Estimates from a network trained on simulations for real and hypothetical materials (not simulated directly):

We ran ML-r²SCAN with HSE06 band edges on silver substituting for strontium in rhombohedral Sr3WO6 [R-3] (growth conditions giving the lowest defect formation energy) (remark: further charges may be stable) and found that its formation energy at the VBM for charge state -1 is 3.35 eV. When antisite sulfur on the barium sublattice in orthorhombic MgBa2S3 [Imm2] (growth conditions giving the lowest defect formation energy) is calculated with ML-r²SCAN with HSE06 band edges (remark: further charges may be stable), the formation energy at the VBM for charge state -1 is 3.84 eV. We ran ML-r²SCAN with HSE06 band edges on rhenium substituting for oxygen in monoclinic BaAs2O6 [C2/c] (growth conditions giving the lowest defect formation energy) (remark: further charges may be stable) and found that its formation energy at the VBM for charge state -1 is 9.07 eV. We ran ML-r²SCAN with HSE06 band edges on nickel substituting for cobalt in CaFe2O4-type CaCo2O4 (growth conditions giving the lowest defect formation energy) (remark: further charges may be stable) and found that its formation energy at the VBM for charge state -1 is 2.19 eV. When nitrogen substituting for tellurium in tetragonal Zn2TeSe [I-42d] (growth conditions giving the lowest defect formation energy) is calculated with ML-r²SCAN+rVV10 with HSE06 band edges (remark: further charges may be stable), the formation energy at the VBM for charge state -1 is 2.79 eV. We ran ML-r²SCAN with HSE06 band edges on oxygen substituting for fluorine in monoclinic SrTaF7 [P2_1/m] (growth conditions giving the lowest defect formation energy) (remark: further charges may be stable) and found that its formation energy at the VBM for charge state -1 is 5.56 eV. When a vacant oxygen site in triclinic C9H7FO [P-1] (growth conditions giving the lowest defect formation energy) is calculated with ML-r²SCAN with HSE06 band edges (remark: further charges may be stable), the formation energy at the VBM for charge state -1 is 5.54 eV. When chlorine substituting for oxygen in tetragonal AcVO4 [I4_1/a] (growth conditions giving the lowest defect formation energy) is calculated with ML-r²SCAN with HSE06 band edges (remark: further charges may be stable), the formation energy at the VBM for charge state -1 is 6.85 eV. We ran ML-r²SCAN with HSE06 band edges on carbon substituting for arsenic in cubic Al8SbAs7 [F-43m] (growth conditions giving the lowest defect formation energy) (remark: further charges may be stable) and found that its formation energy at the VBM for charge state -1 is 1.97 eV. When oxygen substituting for arsenic in monoclinic MgSiAsP [Cc] (growth conditions giving the lowest defect formation energy) is calculated with ML-r²SCAN with HSE06 band edges (remark: further charges may be stable), the formation energy at the VBM for charge state -1 is 3.72 eV. We ran ML-r²SCAN with HSE06 band edges on lithium substituting for beryllium in cubic Zn3BeSe4 [P-43m] (growth conditions giving the lowest defect formation energy) (remark: further charges may be stable) and found that its formation energy at the VBM for charge state -1 is 1.20 eV. We ran ML-r²SCAN with HSE06 band edges on silicon substituting for arsenic in monoclinic ZnAs2 (growth conditions giving the lowest defect formation energy) (remark: further charges may be stable) and found that its formation energy at the VBM for charge state -1 is 1.43 eV. We ran ML-r²SCAN+rVV10 with HSE06 band edges on nitrogen substituting for phosphorus in monoclinic CsGaP2 [P2_1/c] (growth conditions giving the lowest defect formation energy) (remark: further charges may be stable) and found that its formation energy at the VBM for charge state -1 is 3.61 eV. We ran ML-r²SCAN with HSE06 band edges on nitrogen substituting for oxygen in trigonal RbSb(PO4)2 [P-3] (growth conditions giving the lowest defect formation energy) (remark: further charges may be stable) and found that its formation energy at the VBM for charge state -1 is 6.25 eV. When N on P's site in InP [P63mc] (in the growth that favours it most) is calculated with ML-r²SCAN with HSE06 band edges (remark: further charges may be stable), the formation energy at the VBM for charge state -1 is 3.48 eV. When cesium substituting for barium in monoclinic BaCa5Te6 [C2/m] (growth conditions giving the lowest defect formation energy) is calculated with ML-r²SCAN+rVV10 with HSE06 band edges (remark: further charges may be stable), the formation energy at the VBM for charge state -1 is 1.26 eV.